## Zn0.375Mg0.625S0.1875Te0.8125/InAs on In0.25Al0.75Sb(001)
ML-HSE06 + spin-orbit coupling results
remark: this method failed a lab check
band offset VBM(Zn0.375Mg0.625S0.1875Te0.8125) − VBM(InAs): -0.63 eV

## AlAs0.125Sb0.875/In0.3125Al0.6875As heterojunction, pseudomorphic on AlAs0.375Sb0.625(110)
ML-HSE06 + spin-orbit coupling results
remark: this method failed a lab check
band offset VBM(AlAs0.125Sb0.875) − VBM(In0.3125Al0.6875As): 0.54 eV